Machine-learning estimates, not calculations

surrogate r2SCAN meta-GGA gives migration of the Zr interstitial in 4H-SiC (q = +2) a migration barrier of 2.36 eV.

ML-estimated HSE06 hybrid DFT gives a defect pair of P incorporated on the Ti sublattice and a Mn interstitial defect in rutile (TiO2) a binding energy (positive if they attract) (P_Ti(0) + Mn_i(0) → P_Ti–Mn_i(0)) of 0.68 eV.

ML-predicted HSE06 hybrid DFT gives a defect pair of Ge incorporated on the Al sublattice and an O monovacancy in θ-Al2O3 (remark: shallow levels aren't counted) a transition level below conduction band (-3/-4) of 0.04 eV.

ML-estimated HSE06 hybrid DFT predicts that a defect pair of S incorporated on the N sublattice and a Be interstitial defect in cubic BN has a binding energy (positive if they attract) (between neutral defects) of 0.32 eV.

ML-estimated HSE06 hybrid DFT gives a defect pair of W incorporated on the Al sublattice and Y incorporated on the Al sublattice in AlN (remark: shallow levels aren't counted) a transition level above valence band (+2/+1) of 2.46 eV.

ML-estimated HSE06 hybrid DFT predicts that Fe on Zn's site next to Mg on Zn's site in ZnTe [F-43m] (remark: shallow levels aren't counted) has a transition level above valence band (+1/0) of 0.1 eV.

estimated HSE06 hybrid DFT gives a defect pair of Sc incorporated on the Hf sublattice and a Cu interstitial defect in polar orthorhombic HfO2 [Pca2_1] (remark: shallow levels aren't counted) a transition level below conduction band (+1/0) of 3.51 eV.

surrogate HSE06 hybrid DFT predicts that a defect pair of Hf incorporated on the Si sublattice and Y incorporated on the Si sublattice in quartz (SiO2) [P3_221] has a binding energy (positive if they attract) (Hf_Si(0) + Y_Si(+1) → Hf_Si–Y_Si(+1)) of 0.75 eV.

ML-predicted HSE06 hybrid DFT predicts that a defect pair of S incorporated on the N sublattice and a Cu interstitial defect in GaN has a binding energy (positive if they attract) (S_N(+1) + Cu_i(+1) → S_N–Cu_i(+2)) of -0.35 eV.

estimated HSE06 hybrid DFT predicts that a defect pair of Te incorporated on the As sublattice and a Cl interstitial defect in GaAs (remark: shallow levels aren't counted) has a transition level above valence band (+2/0) of 0.35 eV.

ML-predicted HSE06 hybrid DFT gives Re on Zr's site next to W on Hf's site in HfZrO4 [Pc] (an ordered alloy) (remark: shallow levels aren't counted) a transition level above valence band (+4/+3) of 2.47 eV.

ML-estimated r2SCAN meta-GGA predicts that migration of the Sc interstitial in orthorhombic Si2N2O (q = +1) has a migration barrier of 0.83 eV.

ML-predicted HSE06 hybrid DFT gives a defect pair of C incorporated on the S sublattice and a K interstitial defect in 2H-MoS2 (remark: shallow levels aren't counted) a transition level below conduction band (0/-1) of 0.6 eV.

surrogate HSE06 hybrid DFT predicts that a defect pair of Ga incorporated on the Sc sublattice and W incorporated on the Sc sublattice in cubic Sc2O3 has a binding energy (positive if they attract) (Ga_Sc(0) + W_Sc(-1) → Ga_Sc–W_Sc(-1)) of 0.42 eV.

ML-predicted r2SCAN meta-GGA predicts that migration of the Te interstitial in hexagonal La2O3 (q = +4) has a migration barrier of 1.8 eV.

ML-HSE06 hybrid DFT gives a defect pair of F incorporated on the O sublattice and a Na interstitial defect in monoclinic ZrO2 [P2_1/c] a binding energy (positive if they attract) (between neutral defects) of 0.42 eV.

estimated HSE06 hybrid DFT gives a defect pair of Ti incorporated on the Ga sublattice and Y incorporated on the Ga sublattice in monoclinic Ga2O3 a binding energy (positive if they attract) (Fermi level at the conduction band's bottom) of 0.04 eV.

ML-estimated r2SCAN meta-GGA predicts that As migration by the vacancy mechanism in ZnSe [F-43m] (zinc-blende, on Zn's site, paired with a vacancy of Zn, charge -2) has a migration barrier of 1.64 eV.

ML-HSE06 hybrid DFT predicts that a defect pair of Cd incorporated on the Ge sublattice and an O monovacancy in alpha-quartz GeO2 [P3_121] (remark: shallow levels aren't counted) has a transition level above valence band (+2/+1) of 0.72 eV.

ML-HSE06 hybrid DFT predicts that a defect pair of Br incorporated on the F sublattice and antisite Ca on the F sublattice in fluorite CaF2 (remark: shallow levels aren't counted) has a transition level above valence band (-1/-2) of 9.38 eV.

ML-r2SCAN meta-GGA gives Sb migration by the interstitial mechanism in YOF [R-3m] (rhombohedral, charge +3) a migration barrier of 2.08 eV.

surrogate HSE06 hybrid DFT gives migration of the Se interstitial in diamond-cubic C (q = -2) a migration barrier of 5.67 eV.

ML-predicted HSE06 hybrid DFT predicts that O migration by the vacancy mechanism in Si3N4 [P63/m] (β-phase, on N's site, paired with a vacancy of N, charge 0) has a migration barrier of 5.14 eV.

surrogate HSE06 hybrid DFT gives a defect pair of Ag at a substitutional site and Pd at a substitutional site in Si a binding energy (positive if they attract) (Ag_Si(0) + Pd_Si(+1) → Ag_Si–Pd_Si(+1)) of 1.55 eV.